# ML estimates (not first-principles results)

ML-RPBE run on Rh2TiGa (I4/mmm), (112) face finished: RPBE-calculated sulfur adsorption energy ΔE_S* = -1.57 eV
ML-r2SCAN meta-GGA run on AgMn2Te4 (R-3m), (0001) surface finished: r²SCAN adsorption energy of N = 2.00 eV
ML-RPBE run on Cu14GaSi (Amm2), (001) face finished: RPBE-calculated oxygen adsorption energy ΔE_O* = 0.36 eV
ML-r2SCAN meta-GGA run on BaNi5 (P6/mmm), (10-10) surface finished: energy of adsorption of OOH (r²SCAN meta-GGA) = 1.95 eV
ML-RPBE run on Ni6RuTe12 (R-3), (0001) surface finished: RPBE-calculated nitrogen adsorption energy ΔE_N* = 1.88 eV
ML-RPBE run on W3Ru (Pm-3n), (100) face finished: RPBE-calculated hydrogen adsorption energy ΔE_H* = -0.70 eV
an ML model of the study of adsorption in HSE06 (starting from r2SCAN's structures) run on Na3BiSe3 (R3m), (11-20) surface finished: E_ads of CO (HSE06) = -0.22 eV
ML-RPBE run on URhBi (Pnma), (101) face finished: RPBE-calculated adsorption energy E_ads for OH = -1.30 eV